Predictions of a model fitted to DFT for materials that may not exist:

formula, symmetry, system, theory, remark, result
antiperovskite Sr3GeO, "Pnma, #62", tantalum replacing strontium (Ta_Sr), ML-HSE, further charges may be stable, (+/0) CTL above the VBM 0.56 eV
MoCrPt14, P4/mmm, -, ML-r²SCAN, -, predicted Eg 0.00 eV
Ni2Pt8Au, C2/m, -, ML-r²SCAN, -, bulk modulus B 237 GPa
amorphous Hf62Zr38 oxynitride with 52% N, -, -, ML-r2SCAN+rVV10, a learned potential made the glass, mass density (ρ) 8.37 g cm⁻³
Mg3CdGe4As8, P2, (011) surface, ML-r2SCAN+rVV10, -, surface energy γ 0.77 J/m²
Ga2TeS2, "I41md, #109", T/K = 300, ML-r2SCAN+rVV10, -, lattice contribution to thermal conductivity in the isotopically pure limit 4.7 W/(m K)
CaPtCuSi2, "I-4m2, #119", -, ML-r²SCAN, -, bulk modulus B 118 GPa
Ba3Rh4Si4, R-3, -, ML-r²SCAN, -, plasma frequency 2.27 eV